Learned estimates of DFT results for materials that may not exist (not simulated directly).

When K2YOCl5 [Pnma] is calculated with ML-r2SCAN+U+rVV10 shifted to the HSE06 gap, the ν_d is 45.5. When monoclinic AgAs2Bi2MnPd12 [C2/m, #12] is calculated with ML-DFT-r2SCAN, the ε″ (interband, 0.75 eV) is 53. When Na3VS4 [Fdd2] is calculated with ML-r2SCAN+rVV10, the predicted volume deformation potential of the minimum direct band gap is 0.61 eV. When monoclinic AgRh2Y [Cm, #8] is calculated with ML-DFT-r2SCAN, the ρ_0λ along the best axis is 13.7 ×10⁻¹⁶ Ω m². When trigonal Rh3Sr2 [P-3, #147] is calculated with ML-DFT-r2SCAN, the reflectance (λ = 450 nm) is 52.4 %. We ran ML-r2SCAN+rVV10 on BaCaPd2As2 [P-3m1] and found that its ħω_p,min is 1.41 eV. We ran ML-DFT-r2SCAN on orthorhombic PtY2 [Pnma, #62] and found that its 12 component of the elastic stiffness tensor in Voigt notation is 58 GPa. We ran ML-r2SCAN shifted to the HSE06 gap on monoclinic B2Li4N4Ra [C2/c, #15] and found that its direct absorption onset at α = 10 μm⁻¹ is 5.01 eV.